Ag3BiRu2(SO4)6 (space group P-1); ML-r2SCAN; heat of formation: -1.18 eV/atom